ML-DFT-r2SCAN gives La4Mo4P2O23 (space group Pccn) an electronic contribution to the dielectric constant of 3.4.

ML-DFT-HSE06 gives Sr4Sm2TaVO12 (space group P1, No. 1) an electronic contribution to the dielectric constant of 4.1.

ML-DFT-HSE06 predicts that C6H4BrClO (space group P2_1/c, No. 14) has an electronic contribution to the dielectric constant of 3.0.

ML-DFT-r2SCAN gives Yb2Hf2O7 (space group Fd-3m, No. 227) an electronic contribution to the dielectric constant of 4.5.

ML-DFT-HSE06 predicts that FeNb2O6 (space group P4_2/mnm, No. 136) has an electronic contribution to the dielectric constant of 5.7.

ML-DFT-r2SCAN gives CaLi2O2 (space group I41/amd) an electronic contribution to the dielectric constant of 3.1.

ML-r2SCAN+U and HSE06 gives Fe2PaVO8 (space group I-4m2, No. 119) an electronic contribution to the dielectric constant of 5.5.

ML-r2SCAN and r2SCAN+rVV10 predicts that NiAl3S5 (space group P1, No. 1) has an electronic contribution to the dielectric constant of 6.5.

ML-DFT-HSE06 gives LiPaSeS2 (space group P21/m) an electronic contribution to the dielectric constant of 7.0.

ML-r2SCAN and r2SCAN+rVV10 predicts that Ag2MgSiTe3S (space group Cm, No. 8) has an electronic contribution to the dielectric constant of 7.4.

ML-DFT-HSE06 predicts that LaBi5Sb2S12 (space group P2_1/m, No. 11) has an electronic contribution to the dielectric constant of 10.

ML-r2SCAN and HSE06 predicts that Lu2MgS4 (space group Fd-3m) has an electronic contribution to the dielectric constant of 4.9.

ML-DFT-HSE06 gives LaMgAl3C2N2 (space group C2/m, No. 12) an electronic contribution to the dielectric constant of 7.3.

ML-DFT-r2SCAN gives CaTaBi2PO10 (space group Pc, No. 7) an optical dielectric constant calculated with r2SCAN of 4.8.

ML-DFT-r2SCAN gives SrBiF5 (space group C2/c, No. 15) an electronic contribution to the dielectric constant of 2.6.

ML-DFT-HSE06 predicts that Na2TeBr6 (space group P2_1/c, No. 14) has an electronic contribution to the dielectric constant of 4.0.

ML-HSE06, on the structure from r2SCAN predicts that CdSn2F6 (space group P-3, No. 147) has a high-frequency dielectric constant (HSE06) of 3.0.

ML-DFT-r2SCAN gives La5MgRe3O16 (space group P-1, No. 2) an electronic contribution to the dielectric constant of 5.8.

ML-DFT-HSE06 predicts that Zn15BeO16 (space group Cm, No. 8) has an electronic contribution to the dielectric constant of 3.7.

ML-r2SCAN+U and HSE06 gives Sr2FeTe3Cl (space group P4/nmm, No. 129) an electronic contribution to the dielectric constant of 7.3.

ML-DFT-r2SCAN predicts that B4Sb (space group R-3m) has an electronic contribution to the dielectric constant of 9.

ML-r2SCAN and r2SCAN+rVV10 gives CsErHgTe3 (space group Cmcm, No. 63) an electronic contribution to the dielectric constant of 6.9.

ML-r2SCAN+U and HSE06 gives AgPb2IO6 (space group Pa-3, No. 205) an electronic contribution to the dielectric constant of 4.8.

ML-DFT-r2SCAN predicts that C13H8CuN4O6 (space group P-1) has an electronic contribution to the dielectric constant of 3.2.